# Properties predicted by machine learning for real and hypothetical materials (not calculations)

* LaZn on top of β-Ga2O3 (001): ML-r2SCAN with HSE06 band edges (remark: this method failed a lab check) n-type Schottky barrier height -0.10 eV
* tetragonal Ca2InGaN2 (space group P4mm), (110) slab: ML-DFT (r2SCAN) WF 3.40 eV
* orthorhombic NiPd3Cu4 (space group Immm): ML-DFT (r2SCAN) unscreened plasma frequency 4.73 eV
* orthorhombic HgBiF5 (space group Pbcm), one bismuth and one mercury atom with their lattice sites swapped, charge: 0: ML-DFT (r2SCAN) site-exchange energy for two neighboring atoms 0.96 eV
* monoclinic gadolinium oxide (space group P21/c), Sn substituting for Gd (Sn_Gd), in the growth environment that most promotes this defect: ML-r2SCAN with HSE06 band edges (remark: further charges may be stable) formation energy with the Fermi level at midgap 0.99 eV
* hexagonal Hf2Mg7Si31Sn7 (space group P6/mmm), (11-22) slab: ML-DFT (r2SCAN) WF 4.34 eV
* Sr6GaN5 (space group P63/mcm): ML-B3LYP ε(0) 14.5
* tetragonal SrRhAsF (space group P4/nmm): ML-DFT (r2SCAN) unscreened plasma frequency 3.16 eV
* tetragonal Y4AgIn (space group P4/mmm): ML-DFT (r2SCAN) bulk modulus K 54 GPa
* tetragonal Zr4PdZn3 (space group P4/mmm), (104) slab: ML-DFT (r2SCAN) WF 4.11 eV
* triclinic Zr2MoO7 (space group P-1): ML-DFT (r2SCAN) (remark: without LO-TO splitting) highest Γ-point phonon frequency 928 cm⁻¹
* tetragonal Co3Re2Sn2 (space group I4/mmm), (001) slab: ML-DFT (r2SCAN) surface energy 0.33 J/m^2
* Rb2SnCl6 (100) [Fm-3m] with a Ba2PbO4 (001) [I4/mmm] overlayer: ML-r2SCAN+rVV10 with HSE06 band edges valence band discontinuity ΔEv (positive if higher in the film) 1.75 eV
* orthorhombic Ir4GaB4 (space group Pmm2): ML-DFT (r2SCAN) estimated energy band gap 0.00 eV
* orthorhombic BaYCuTe2Se (space group Cmcm): ML-r2SCAN+rVV10 effective hole mass 0.53 m₀
* La0.5Bi0.5LuO3/K0.5Na0.5SbO3 on NaSbO3(001): an ML model of a dielectric-dependent hybrid+SOC (remark: this method failed a lab check) valence band discontinuity ΔEv (positive if higher in the first layer) 2.03 eV
* B (10-11) [R-3m] with a LaOCl (001) [P4/nmm] overlayer: ML-r2SCAN+rVV10 with HSE06 band edges valence band discontinuity ΔEv (positive if higher in the film) -3.37 eV
* triclinic ordered Sr0.5Ca0.5Al2 (space group P-1): ML-DFT (r2SCAN) estimated energy band gap 0.00 eV
* a-Zr0.67P0.33Ox: ML-r2SCAN+rVV10 (remark: a learned potential made the glass) material density 4.36 g/cm³
* tetragonal KHCl2 (space group I4/mcm), O substituting for Cl (O_Cl), in the growth environment that most promotes this defect: ML-r2SCAN with HSE06 band edges (remark: further charges may be stable) formation energy with the Fermi level at midgap 1.94 eV
* rhombohedral Nb2CuAl3 (space group R-3m), (0001) slab: ML-r2SCAN+rVV10 WF 4.25 eV
* Ti3AlC2 on top of GaN (10-10): ML-r2SCAN with HSE06 band edges (remark: this method failed a lab check) n-type Schottky barrier height 0.75 eV
* crystalline HfNb gate on a-ZrO2: ML-DFT (r2SCAN) (remark: a learned potential made the glass; this method failed a lab check) EWF 3.62 eV
* tetragonal BaSnN2 (space group P-4m2): ML-DFT (r2SCAN) shear modulus G 34.3 GPa
* AgMg(110) on Hf-ended SrHfO3(101) (orthorhombic perovskite structure): ML-r2SCAN+rVV10 (remark: this method failed a lab check) interface separation energy 1.21 J/m^2
* triclinic BeXeF2 (space group P-1): ML-r2SCAN+rVV10 electron effective mass 0.62 m₀
* Hg0.0625Cd0.9375S/Al0.6875Ga0.3125As0.4375Sb0.5625 on GaSb(001): ML-HSE06+SOC (remark: this method failed a lab check) conduction band discontinuity ΔEc (positive if higher in the second layer) 0.98 eV
* BaO2 (space group I4/mmm), Cl on O's site: ML-hybrid DFT (HSE06) (remark: further charges may be stable) (+/0) level relative to the valence band maximum 1.38 eV
* anti-K2NiF4-type Ca4Bi2O, Cl substituting for O (Cl_O): ML-hybrid DFT (HSE06) (remark: further charges may be stable) (0/−) level relative to the valence band maximum 1.69 eV
* rhombohedral potassium metaarsenate (space group R-3): ML-r2SCANh (remark: without LO-TO splitting) highest Γ-point phonon frequency 749 cm⁻¹
* Cs4Hf5O12 (space group P-3m1): ML-HSE06, on the structure from r2SCAN electronic contribution to the relative permittivity at the HSE06 level 3.43
* triclinic K4Re2O9 (space group P1): ML-DFT (r2SCAN) (remark: without LO-TO splitting) highest Γ-point phonon frequency 944 cm⁻¹